Estimated by a model fitted to DFT

We ran ML-predicted HSE06 on the (V<sub>Hf</sub>–Na<sub>i</sub>) defect complex in m-hafnium oxide (remark: shallow levels aren't counted) and found that its transition level above valence band (0/-1) is 1.54 eV.

We ran surrogate HSE06 on the (Mn<sub>Ga</sub>–F<sub>i</sub>) defect complex in zinc blende gallium arsenide (remark: shallow levels aren't counted) and found that its transition level above valence band (-1/-2) is 0.9 eV.

When the (Ag<sub>Al</sub>–Be<sub>Al</sub>) defect complex in zinc blende aluminum arsenide is calculated with estimated HSE06 (remark: shallow levels aren't counted), the transition level above valence band (-2/-3) is 1.56 eV.

We ran ML-HSE06 on the (Mg<sub>Sn</sub>–Nb<sub>Sn</sub>) defect complex in rutile tin dioxide (remark: shallow levels aren't counted) and found that its transition level above valence band (+1/0) is 0.51 eV.

When the (Fe<sub>Zr</sub>–N<sub>O</sub>) defect complex in monoclinic HfZrO<sub>4</sub> (HZO) in Pc, No. 7 (an ordered alloy) is calculated with surrogate HSE06 (remark: shallow levels aren't counted), the transition level above valence band (+6/+5) is 0.51 eV.

When the (Sr<sub>La</sub>–Li<sub>i</sub>) defect complex in rhombohedral perovskite lanthanum aluminate is calculated with surrogate HSE06 (remark: shallow levels aren't counted), the transition level above valence band (+2/+1) is 0 eV.

When the (Ti<sub>Y</sub>–V<sub>O</sub>) defect complex in bixbyite yttrium oxide is calculated with estimated HSE06 (remark: shallow levels aren't counted), the transition level above valence band (0/-1) is 4.9 eV.

When B on Si's site next to Cl on C's site in 3C-SiC in F-43m is calculated with surrogate HSE06 (remark: shallow levels aren't counted), the transition level above valence band (+1/0) is 2.13 eV.

When the (Ge<sub>Al</sub>–Cl<sub>i</sub>) defect complex in α-alumina in R-3c, No. 167 is calculated with ML-predicted HSE06 (remark: shallow levels aren't counted), the transition level above valence band (0/-2) is 5.8 eV.

When the (O<sub>N</sub>–Ga<sub>i</sub>) defect complex in wurtzite gallium nitride is calculated with ML-HSE06 (remark: shallow levels aren't counted), the transition level above valence band (+4/+2) is 1.2 eV.

We ran ML-HSE06 on the (Ag<sub>Si</sub>–O<sub>i</sub>) defect complex in α-quartz silica in P3<sub>2</sub>21, No. 154 (remark: shallow levels aren't counted) and found that its transition level above valence band (-3/-5) is 5.79 eV.

When the (Se<sub>O</sub>–F<sub>i</sub>) defect complex in monoclinic zirconia in P2<sub>1</sub>/c, No. 14 is calculated with surrogate HSE06 (remark: shallow levels aren't counted), the transition level above valence band (+1/-1) is 2.3 eV.

When the (V<sub>Si</sub>–Cr<sub>i</sub>) defect complex in diamond cubic silicon is calculated with ML-predicted HSE06 (remark: shallow levels aren't counted), the transition level above valence band (0/-1) is 0.75 eV.

We ran ML-predicted HSE06 on Al on Ga's site next to interstitial H in zinc-blende GaSb in F-43m (remark: shallow levels aren't counted) and found that its transition level above valence band (+1/-1) is 0.44 eV.

When the (Al<sub>La</sub>–P<sub>O</sub>) defect complex in hexagonal lanthanum oxide in P-3m1, No. 164 is calculated with ML-HSE06 (remark: shallow levels aren't counted), the transition level above valence band (+5/+3) is 2.29 eV.

We ran surrogate HSE06 on the (P<sub>O</sub>–Zr<sub>In</sub>) defect complex in bixbyite indium oxide in Ia-3, No. 206 (remark: shallow levels aren't counted) and found that its transition level above valence band (+6/+4) is 1.18 eV.